Estimated by a model fitted to DFT

{"formula": "I4/mcm Mo2B(101) on P-3m1 La2O3(01-11)", "xc": "ML-r2SCAN+rVV10", "remark": "this method failed a lab check: work of separation", "work of separation [J/m²]": 1.87}
{"formula": "hexagonal TiSe(10-10) grown on orthorhombic GaO₂H(100)", "xc": "ML-r2SCAN+rVV10", "remark": "this method failed a lab check: work of separation", "work of separation [J/m²]": 0.24}
{"formula": "orthorhombic Ru₄Si₃(001) grown on tetragonal Cr₅B₃(001)", "xc": "ML-r2SCAN+rVV10", "work of separation [J/m²]": 5.29}
{"formula": "interface between Be(0001) and Sr-terminated SrHfO₃(010) (orthorhombic perovskite structure)", "xc": "ML-r2SCAN+rVV10", "remark": "this method failed a lab check: a work of adhesion's change between two substrates", "work of separation [J/m²]": 1.01}